Estimates from a network trained on simulations:

With ML-r²SCAN+U, we obtain for SrVSi₂H₆ (C2/c, No. 15) a hole mass of 3.7 m_0. Calculations on a-Ga–Ge–Si–Te–Se (5 at.% Ga, 40 at.% Ge, 6 at.% Si, 40 at.% Te and 9 at.% Se) with an ML model of a learned potential yield a mass density ρm of 5.02 g/cm3. Calculations on CaTaCu2As3 (C2) with ML-r2SCAN (remark: without LO-TO splitting) yield an ω_max(Γ) of 275 1/cm. With ML-r2SCAN, we obtain for the Al₄Cr₄Ni₃B₈Mo(0 0 1) surface (Cmcm, No. 63) a surface energy of 2.46 J m⁻². With ML-HSE06, on the structure from r²SCAN, we obtain for TiNbPdO₆ (C2/m, No. 12) an electronic part of the relative permittivity (εel) of 6.95. With ML-r²SCAN+rVV10, we obtain for CsYSe2 (R-3m) (at 300 K) a κL (isotopically pure) of 3.3 W/mK. Calculations on BeCN₂ (Fddd, No. 70) with ML-r2SCAN yield a ΔEf of -0.45 eV/atom. Calculations on AgCo₂F₁₂ (P1̄, No. 2) (300 K) with ML-r²SCAN+U yield a κL (isotopically pure) of 1.76 W/mK. Calculations on LiCo4GaO8 (P4222) with ML-HSE06 yield an estimated band gap Eg of 3.49 eV. With ML-r2SCAN, we obtain for a crystalline NiWC₂/HfO₂ stack, with 7 O/nm² at the interface (remark: a learned potential made the glass; this method failed a lab check) an effective work function of 4.55 eV. Calculations on the Ga₀.₂₅Al₀.₇₅As/Ge interface (substrate: GaAs(001)) with ML-HSE06 with spin–orbit coupling (remark: this method failed a lab check) yield a ΔEv (Al₀.₇₅Ga₀.₂₅As relative to Ge) of -1.07 eV. Calculations on Cu₃ZnBeO₅ (Pmna, No. 53) with ML-HSE06 yield an electronic part of the relative permittivity (εel) of 4.46.